Estimates, from a fitted model

# ML-estimated fundamental gap [electronvolts]; ML-estimated shear modulus [gigapascals]; ML-estimated Debye temperature [kelvins]; ML-estimated hardness [GPa]
Ag0.1Cu1.9FeGeSe4 is 1.37 24 247 2.76
Hg1 Te4 Yb2 is 0.75 15 137 1.40
Er0.03Y0.97PSe3 is 1.83 18 205 2.11
RbTmZnSe3 is 2.53 18 191 1.72
Mn0.92Zn0.08Cl2 is 5.29 12 224 1.00
S4 Sm2 Sr1 is 2.77 34 279 3.01
Al2 As4 Ca3 is 1.59 34 317 4.62
Ca4 Cl2 Ge3 S9 is 2.95 18 280 2.21
Mg2 N4 V1 Y1 is 2.44 63 556 9.3
ScMgSe3 is 1.80 26 266 2.62
Mg0.65Hg0.35S is 2.84 19 241 1.72
Ge2 Se7 Sm2 is 1.54 20 211 2.51
In0.01Ga0.99P is 2.26 54 440 8.8
Ba4 Bi3 Br1 S8 is 1.48 21 206 1.26
Cs0.7K0.3Lu7Se11 (space group No. 64) is 1.68 24 192 3.02
As4 Ba9 Se15 is 1.92 15 181 1.37